| Compound | Space group | Method | Young's modulus [GPa] |
|---|---|---|---|
| Na4MgAl2Fe2B2Se12 | I-4 | ML-r2SCAN meta-GGA | 27.2 |
| RbBiF4 | Pnma | ML-r2SCAN meta-GGA | 47.7 |
| Cu2HgAsTe2Se2 | Pm | ML-r2SCAN meta-GGA | 39.9 |
| Lu6Ga2N | P-3m1 | ML-r2SCAN meta-GGA | 118 |
| Ba2RhAuN | P4/mmm | ML-r2SCAN meta-GGA | 82 |
| Mn3Ni | P4/mmm | ML-r2SCAN meta-GGA | 153 |
| vanadium diantimonide | P-1 | ML-GGA-PBEsol | 122 |
| CuGa2PSe2 | I-4m2 | ML-r2SCAN+rVV10 | 98 |